crystal; space group; method; reflectance (633 nm) [%]
Mg5InGe6Rh4W3; C2221; ML-r2SCAN meta-GGA; 50